Neural-network predictions (not first-principles results):

[ML-r2SCAN] InGaO2 (Ima2): high-frequency dielectric constant ε∞ (r2SCAN) = 7.07
[ML-r2SCAN+rVV10] amorphous Sb57Te32S11 (remark: a learned potential made the glass): Young modulus = 24.1 GPa